Estimates, from a fitted model

# ML-estimated band gap [eV]; ML-estimated static permittivity; ML-estimated thermal conductivity [W/(cm K)]; ML-estimated melting temperature T_m [K]; ML-estimated Debye temperature [K]
GeO0.95Te0.05, 2.2 14.2 0.0278 983 318
VPS4, 1.3 8.4 0.0381 998 259
AlReO4, 0.8 18.2 0.089 1713 634
Gd2Ba3HgO9, 3.1 21.1 0.0157 1780 288
K2TeCl5.95Br0.05, 2.4 9.0 0.0065 850 175
Ta2InNO5, 2.8 39.4 0.0364 1926 444
PbBi0.83Sb1.17Te4, 0.20 220 0.0091 866 161
Zn0.95Fe0.05O2, 3.4 9.9 0.0500 1149 465